Estimates for ideal, clean interfaces

At the ML-predicted r²SCAN+rVV10 level, a film of ScAl₃ (111) on AcH₂ (111) shows an ideal work of separation of 1.43 J/m^2. At the ML-predicted r²SCAN+rVV10 level, I4/mcm Cr5B3(001) on Pm-3m ScPd3(100) shows an ideal work of separation of 4.58 J/m^2. According to ML-predicted r²SCAN+rVV10, Imma BaAg2(112) on Fd-3m TiW(100) [bcc (100)] has an ideal work of separation of 2.05 J/m^2. According to ML-predicted r²SCAN+rVV10, a film of LaMg (100) on Cu₆Sn₅ (110) has an ideal work of separation of 2.35 J/m^2. At the ML-predicted r²SCAN+rVV10 level, a film of Nd (0001) on Li₂Te (110) (remark: this method failed a lab check: work of separation) shows an ideal work of separation of 0.79 J/m^2. At the ML-predicted r²SCAN+rVV10 level, a film of ε-GaSe (0001) on RbTbSe₂ (101̄1) shows an ideal work of separation of 0.19 J/m^2. At the ML-predicted r²SCAN+rVV10 level, a film of CuAl₂ (211) on Ta₂Ni (101) shows an ideal work of separation of 4.38 J/m^2. At the ML-predicted r²SCAN+rVV10 level, a film of Co₂AlSi₂ (112̄0) on LaTe (100) shows an ideal work of separation of 1.66 J/m^2. At the ML-predicted r²SCAN+rVV10 level, Pnma Ni2Ge(001) on Pm-3m TmAu(100) shows an ideal work of separation of 3.64 J/m^2. At the ML-predicted r²SCAN+rVV10 level, CuPd(110) on MgO(110) (rock salt structure) (remark: this method failed a lab check: a work of adhesion's change between two substrates) shows an ideal work of separation of 2.01 J/m^2. According to ML-predicted r²SCAN+rVV10, P63/mmc BN(0001) on Cmcm BaZnOS(001) has an ideal work of separation of 0.28 J/m^2. According to ML-predicted r²SCAN+rVV10, a film of LaPd₃ (111) on Ti₃SiC₂ (0001) has an ideal work of separation of 3.8 J/m^2.